# A fitted model's guesses for possibly hypothetical materials (not first-principles results)

We ran ML-r2SCAN with HSE06's shift on amorphous Si51Zn34Au15 oxide (remark: a learned potential made the glass; this method failed a lab check) and found that its estimated optical band gap (Tauc) is 4.04 eV.
We ran ML-DFT-HSE06 on Sr₃Cu₅Sb₄As₂ [P-3m1, trigonal] and found that its estimated VBM–CBM gap is 0.00 eV.
We ran ML-r2SCAN+rVV10 on a tetragonal Tb₂O₂Te(103)/hexagonal BaAgSb(11-20) junction (remark: this method failed a lab check) and found that its work of separation W_sep is 0.84 J/m².
We ran ML-DFT-r2SCAN on Sc₁₄Fe₂IrPd₅Au [P6/mmm, hexagonal] and found that its estimated VBM–CBM gap is 0.00 eV.
We ran ML-DFT-HSE06 on PbTe2O7 [P212121] and found that its high-frequency dielectric constant ε∞ is 4.20.
When largely disordered Be3W on amorphous HfO2 is calculated with ML-DFT-r2SCAN (remark: a learned potential made the glass; this method failed a lab check), the effective work function (EWF) is 3.81 eV.
When HfV₂Te₄Au₂ [Amm2, orthorhombic] is calculated with ML-DFT-r2SCAN, the average linear thermal expansion coefficient at room temperature is 14.8 ppm/°C.
When Nd₂Te₃O₁₂ [P1, triclinic] is calculated with ML-DFT-HSE06 (remark: 4f levels left out), the estimated VBM–CBM gap is 3.60 eV.